Surrogate-model predictions

rutile TiO2 (P42/mnm), substitutional Mg on the Ti site next to one Cr atom in an interstitial position by ML-predicted HSE06 → binding energy of the complex formed via Mg_Ti(-2) + Cr_i(0) → Mg_Ti–Cr_i(-2) 0.23 eV
zinc-blende SiGe (F-43m), Cr interstitial adjacent to a single Li interstitial, an ordered alloy by ML-HSE06 → E_B (neutral) 0.38 eV
4H-SiC, O on C's site next to Sc on Si's site by ML-estimated HSE06 → binding energy (positive if they attract) (between neutral defects) 3.86 eV
periclase (MgO), P_O-Sc_Mg pair by estimated HSE06 → Fermi-level-dependent binding energy at the conduction band's bottom 0.59 eV
alpha-Al2O3 (R-3c), single F interstitial adjacent to the Li interstitial by surrogate HSE06 → complex binding energy, F_i(-1) + Li_i(+1) → F_i–Li_i(0) 0.88 eV
wurtzite AlN, Sn-on-Al substitution and P occupying one N site on neighbouring sites by estimated HSE06 → stabilization energy of the pair in P_N(+2) + Sn_Al(+1) → P_N–Sn_Al(+3) -0.8 eV
bulk 2H-MoS2, Ta_Mo-Y_Mo complex by ML-predicted HSE06 → E_B (neutral) -0.06 eV
bixbyite yttrium oxide, complex formed by vanadium in an interstitial position and substitutional N on the O site by surrogate HSE → binding energy (positive if they attract) (N_O(-1) + vanadium_i(+1) → N_O–vanadium_i(0)) 0.91 eV
litharge-type SnO, La substituting for Sn next to K at a site normally held by Sn by estimated HSE06 → binding energy in the neutral charge state 0.94 eV
rhombohedral LaAlO3, nearest-neighbour pair of Hf on the La sublattice and Be at an interstitial site by ML-predicted HSE06 → defect-pair binding energy for Hf_La(0) + Be_i(0) + e⁻ → Hf_La–Be_i(-1) 0.77 eV
monoclinic HfO2, complex of a Na_Hf substitution and a C atom at an interstitial site by ML-estimated HSE06 → complex binding energy, Na_Hf(-3) + C_i(+1) → Na_Hf–C_i(-2) 1.85 eV
bulk 2H-WS2, complex of In replacing a W atom and Te substituting for S by surrogate HSE06 → binding energy (Fermi level at mid-gap) -0.02 eV